Estimated by a model fitted to DFT

Within ML-r2SCAN+rVV10, Hf2N2S(0001) covered by CsAgO(110) is found to have a work of separation per unit area of 0.4 J/m².

LaZn5(0001) covered by TiW(100) [bcc (100)] was studied in ML-r2SCAN+rVV10, where its work of separation per unit area equals 3.4 J/m².

Within ML-r2SCAN+rVV10, I4/mcm Mo5Si3(100) on P-31c Ti3O(10-10) is found to have a work of separation per unit area of 4.3 J/m².

Within ML-r2SCAN+rVV10, ScRh3(100) covered by MgAu(100) is found to have a work of separation per unit area of 3.4 J/m².

Within ML-r2SCAN+rVV10, ZrSi2(021) covered by VB(001) is found to have a work of separation per unit area of 3.8 J/m².

Within ML-r2SCAN+rVV10, Na(110) bonded to B-terminated NbB2(0001) (remark: this method has passed no lab check, and failed one on pairs that react) is found to have an interface separation energy of 1.9 J/m².

Rh(001) bonded to TaN-terminated tungsten carbide-type TaN(10−11) was studied in ML-r2SCAN+rVV10 (remark: this method has passed no lab check, and failed one on pairs that react), where its interface separation energy equals 4.4 J/m².

Within ML-r2SCAN+rVV10, BiNbO4(110) covered by Mo5Si3(110) (remark: this method failed a lab check: work of separation) is found to have a work of separation per unit area of 2.4 J/m².

Within ML-r2SCAN+rVV10, Tb(10-10) covered by NiSi2(110) is found to have a work of separation per unit area of 3.7 J/m².

CaF2(110) covered by ThTe(110) was studied in ML-r2SCAN+rVV10 (remark: this method failed a lab check: work of separation), where its work of separation per unit area equals 1.1 J/m².

KSnAs(10-10) covered by Ta2Ni(110) was studied in ML-r2SCAN+rVV10 (remark: this method failed a lab check: work of separation), where its work of separation per unit area equals 2.5 J/m².

Within ML-r2SCAN+rVV10, YPt3(100) covered by Ti2AlC(0001) is found to have a work of separation per unit area of 5.6 J/m².

KCuO2(010) covered by MgBr2(0001) was studied in ML-r2SCAN+rVV10, where its work of separation per unit area equals 0.1 J/m².

LaGa2(0001) covered by Rh(111) was studied in ML-r2SCAN+rVV10, where its work of separation per unit area equals 4 J/m².

Cu3Al(100) covered by NdB6(111) was studied in ML-r2SCAN+rVV10, where its work of separation per unit area equals 2 J/m².

Within ML-r2SCAN+rVV10, Fddd RuAl2(001) on I4/mmm Pr2O2Te(103) is found to have a work of separation per unit area of 1.2 J/m².

Within ML-r2SCAN+rVV10, Pd(001) on AlN(11−20) (wurtzite structure) (remark: this method failed its lab check) is found to have an interface separation energy of 2.5 J/m².

Within ML-r2SCAN+rVV10, Cu(111) covered by Pt5Se4(001) is found to have a work of separation per unit area of 1.9 J/m².

hexagonal ZnS(10-10) covered by TaIrTe4(001) was studied in ML-r2SCAN+rVV10 (remark: this method failed a lab check: work of separation), where its work of separation per unit area equals 0.4 J/m².

Within ML-r2SCAN+rVV10, Pm-3m SrTiO3(100) on I-4 ZnAl2Se4(001) is found to have a work of separation per unit area of 1.5 J/m².

Au(100) covered by CuMnAs(001) was studied in ML-r2SCAN+rVV10, where its work of separation per unit area equals 3.1 J/m².

Within ML-r2SCAN+rVV10, P63/mmc Cd(0001) on P63/mmc Tm(0001) is found to have a work of separation per unit area of 2.1 J/m².

Within ML-r2SCAN+rVV10, SrSi6N8(100) covered by IrF3(10-11) is found to have a work of separation per unit area of 2.8 J/m².

NiSb2(010) covered by K(110) was studied in ML-r2SCAN+rVV10, where its work of separation per unit area equals 1.2 J/m².